In₅Te₂ (space group C2/c, No. 15), (201) facet / ML-DFT (r2SCAN) / vacuum work function 4.09 eV
YBe deposited on a-Al₂O₃ / ML-DFT (r2SCAN) (remark: a learned potential made the glass) / W_sep (unrelaxed) 3.48 J m-2
Ca₂Al₂O₅(010) [Ima2]/NaHoS₂(0001) [R-3m] junction / ML-r²SCAN+rVV10 with HSE06 band edges (remark: 4f levels left out) / valence band offset ΔE_v (positive if lower in the substrate) -1.73 eV
NbN(10-10) [P-6m2] deposited on CdTe(110) [F-43m] / ML-r²SCAN+rVV10 with HSE06 band edges (remark: this method failed a lab check) / n-type barrier height 0.81 eV
Sb₂Se₂(GeSe₄) (space group P2₁2₁2, No. 18) / ML-r²SCAN+rVV10 (remark: without LO-TO splitting) / top zone-centre optical mode 295 cm⁻¹
junction between Ga₀.₈₁₂₅Al₀.₁₈₇₅Sb and Ga₀.₉₃₇₅In₀.₀₆₂₅Sb grown on GaSb(001) / ML-HSE06+SOC (remark: this method failed a lab check) / valence band offset ΔE_v (positive if lower in the second layer) -0.11 eV
Ta₃AuSe₈ (2L) / ML-r²SCAN+rVV10 (remark: this method failed a lab check) / ideal work of separation 0.335 J m-2
Sc12Co6Sn (space group Im-3) / ML-DFT (r2SCAN) / E_form -0.27 eV/atom
SrF₂(110) [Fm-3m] grown on GeSb₂Te₄(0001) [R-3m] / ML-r²SCAN+rVV10 (remark: this method failed a lab check) / work of separation W_sep 0.25 J m-2
Ta₃As₈OsRh₁₅ (space group Cmm2, No. 35), (110) facet / ML-DFT (r2SCAN) / r²SCAN adsorption energy of O -0.44 eV
copper nitrate (space group R-3, No. 148), (01-12) facet / ML-r²SCAN+U+rVV10 / IP 7.89 eV
ThTiGe₂NbN₇ (space group Cmm2, No. 35) / ML-hybrid DFT (HSE06) / E_form -0.85 eV/atom
RbUTeSe (space group R3m) / ML-r²SCAN+rVV10 / E_form -1.44 eV/atom
film of TiH₂ on SiGe(110) / ML-DFT (r2SCAN) / specific interfacial energy 1.07 J m-2
crystalline AgRe on amorphous ZrO2 / ML-DFT (r2SCAN) (remark: a learned potential made the glass) / W_sep (unrelaxed) 1.02 J m-2
Hf2Al3S (space group Cmcm) / ML-r²SCAN+rVV10 / modulus of rigidity (G) 79 GPa
KAlTiO4 (space group F-43m) / ML-DFT (r2SCAN) / r2SCAN-calculated ε_inf 2.57
HfSiS contact to ML ZrNCl / ML-r²SCAN+rVV10 / W_ad (unrelaxed) 0.24 J m-2
niobium triselenide (space group P2₁/m, No. 11), As at the Se position (As_Se) / ML-DD-RSH-CAM (remark: further charges may be stable) / trap level E_t − E_v (0/-) 0.47 eV
YSi₂(103) [I4₁/amd] deposited on ZrO₂(100) [Pca2₁] / ML-r²SCAN+rVV10 with HSE06 band edges (remark: this method failed a lab check) / n-type barrier height 1.22 eV
Ag (space group P63/mmc), dilute Ge solute / ML-DFT (r2SCAN) / heat of solution ΔH_sol from the pure element 0.40 eV
Sc₂C(01-11) [P-3m1] deposited on CuScS₂(11-20) [P3m1] / ML-r²SCAN+rVV10 with HSE06 band edges (remark: this method failed a lab check) / n-type barrier height 0.33 eV
H solute in Al at 750 K / ML-DFT (r2SCAN) / intergranular segregation free energy -0.18 eV
amorphous titanium hafnium lutetium oxide (Ti₀.₅Hf₀.₄₆Lu₀.₀₄O₁.₉₈) / ML-r²SCAN with HSE06's shift (remark: a learned potential made the glass; this method failed a lab check) / estimated E_g (Tauc) 4.19 eV